rhombohedral Ga4CdSb4S [R3m], (11-20) slab by ML-r²SCAN → surface energy γ 0.50 J/m2
W9Tc11Au3Ge37 [P4mm] by ML-r²SCAN → formation energy -0.05 eV/atom
HfZn2/Ge(111) by ML-r²SCAN → interfacial energy σ 0.43 J/m2
monoclinic yttrium niobium nitride YNb3N3 [Cm] by ML-GGA-PBEsol → formation energy -1.34 eV/atom
hexagonal ZnSc4N2In [P-6m2], neutral N vacancy, N-rich by ML-r²SCAN → energy of formation 4.86 eV
GdSi2 on 4H-SiC(0001) by ML-r²SCAN → interfacial energy σ 1.51 J/m2
KTaO3/SrSnO3 on KTa0.75Nb0.25O3(001) by an ML model of a dielectric-dependent hybrid + spin-orbit coupling (remark: this method failed a lab check) → valence band offset ΔEv (positive if lower in SrSnO3) 0.46 eV
Sc(0001) on GeO2(100) (rutile structure) by ML-r²SCAN+rVV10 with HSE06 band edges → ΦBn 0.16 eV
amorphous Se0.55S0.31Ge0.14 by ML-r²SCAN+rVV10 (remark: a learned potential made the glass) → formation energy per atom -0.03 eV/atom
tetragonal Hf5Te4(110) grown on tetragonal AgGaS2(110) by ML-r²SCAN+rVV10 (remark: this method failed a lab check) → interface separation energy 0.84 J/m2
tetragonal nickel platinum silicide NiPt4Si3 [I4/mmm] by ML-r²SCAN → bulk modulus 220 GPa
amorphous Si0.8Sc0.2O1.9 on InGaAs2 by ML-r²SCAN with hybrid band edges (remark: a learned potential made the glass; this method failed a lab check) → electron injection barrier 4.41 eV
tetragonal Co2Ge (dicobalt germanide) [P4/nmm] by ML-r²SCAN → bulk modulus 170 GPa
triclinic Sc2Mn6Gd7SrO20 [P1] by ML-r²SCAN+U → effective mass of electrons 1.78 m0
monoclinic Ta2RuGa2 intermetallic [C2/m] by ML-r²SCAN → formation energy -0.32 eV/atom
Ti0.59Ca0.33Mo0.08 glass by ML-r²SCAN (remark: a learned potential made the glass) → volumetric mass density 3.21 g cm⁻³
orthorhombic Mg5NiAg2 intermetallic [Pbam], (111) slab by ML-r²SCAN → surface energy γ 0.96 J/m2
tetragonal thallium silver gallium sulfide TlAg2GaS4 [I-4] by ML-r²SCAN → electronic contribution to the dielectric constant 8.1
monolayer PtSe2 on a Sn(100) electrode by ML-r²SCAN+rVV10 with HSE06 band edges (remark: this method failed a lab check) → ΦBn 0.71 eV
amorphous Ge37Se57S6 by ML-r²SCAN with HSE06's shift (remark: a learned potential made the glass; this method failed a lab check) → estimated Tauc bandgap Eg 1.43 eV
amorphous Si96Al4 oxide by ML-HSE06 (remark: a learned potential made the glass) → estimated gap with tail states 6.26 eV
amorphous Al0.44Zr0.43Si0.13O1.78 by ML-r²SCAN+rVV10 (remark: a learned potential made the glass) → formation energy per atom -3.38 eV/atom
monoclinic Ca4AsBr5 [C2/m] by ML-r²SCAN+rVV10 → effective mass of electrons 0.53 m0
tetragonal CuAl2(110) grown on hexagonal CdBr2(0001) by ML-r²SCAN+rVV10 (remark: this method failed a lab check) → interface separation energy 0.24 J/m2